ML-r2SCAN meta-GGA gives orthorhombic CsCu5S3 an electron band mass of 0.5 m0.
ML-r2SCAN meta-GGA predicts that LiBiHgF6 (space group P-31c) has an electron band mass of 0.9 m0.
ML-r2SCAN meta-GGA predicts that KBiBeF6 (space group P2_1/m) has an electron band mass of 2.0 m0.
ML-r2SCAN+rVV10 predicts that Co(NO3)2·6H2O (space group P21/c) has an electron band mass of 14 m0.
ML-r2SCAN+D4, without spin-orbit coupling, over all directions predicts that Li2CuNbS4 (space group I-4) has an electron band mass of 1.7 m0.
ML-r2SCAN+rVV10 predicts that Fr2LiNbS4 (space group P-1) has an electron band mass of 2.3 m0.
ML-r2SCAN meta-GGA predicts that LiZnTiVN4 (space group I-4) has an electron band mass of 0.8 m0.
ML-r2SCAN+U predicts that LaAcCr2O8 (space group I-4m2) has an electron band mass of 4 m0.
ML-r2SCAN+rVV10 gives KSnH (space group P2_1/m) an electron band mass of 0.19 m0.
ML-r2SCAN+U predicts that CoZrF6 (space group P-1) has an electron band mass of 30 m0.
ML-r2SCAN+rVV10 gives Se16H12Br2S (space group P-1) an electron band mass of 1.5 m0.
ML-r2SCAN+rVV10 predicts that C13H8ClNO4 (space group Cc) has an electron band mass of 8 m0.
ML-r2SCAN meta-GGA gives Sr2PaO3N (space group Cmcm) an electron band mass of 2.6 m0.
ML-r2SCAN meta-GGA gives Na2CuGaAs2 (space group Ibam) an electron band mass of 0.19 m0.
ML-r2SCAN meta-GGA predicts that K3GeF7 (space group P4/mbm) has an electron band mass of 0.7 m0.
ML-r2SCAN, without spin-orbit coupling, over all directions predicts that Sn3TiO8 (space group P3_221) has an electron band mass of 0.5 m0.
ML-r2SCAN meta-GGA gives CuCrTiS4 (space group Pm) an electron band mass of 1.1 m0.
ML-r2SCAN+U predicts that NbV3O4(PO4)4 (space group I4) has an electron band mass of 5 m0.
ML-r2SCAN+U gives Na9Cu7O8 (space group Amm2) an electron band mass of 0.9 m0.
ML-r2SCAN+rVV10 predicts that Ba9Ga4Ge3S6O12 (space group P-1) has an electron band mass of 1.4 m0.
ML-r2SCAN+U predicts that MnFeIn2O6 (space group I4cm) has an electron band mass of 2.0 m0.
ML-r2SCAN+U predicts that Mg2Ge2O3F9 (space group P31c) has an electron band mass of 13 m0.
ML-r2SCAN+rVV10 gives Ru2Pb2AuBr15 (space group Pmna) an electron band mass of 7 m0.
ML-r2SCAN meta-GGA gives Sr3Ca6MoW2N12 (space group P-1) an electron band mass of 2.2 m0.